Machine-learning estimates, not calculations

V$_3$B$_4$ (001) (Immm)/Sr$_4$As$_2$O (001) (I4/mmm)
functional: ML-estimated r2SCAN+rVV10
remark: this method failed a lab check: work of separation
work of separation (WoS): 1.33 J m⁻²